Ge1 Pd4 Sb3 Sr2 in P-4m2, #115 | ML-r2SCAN | volume: 22.5 A^3/atom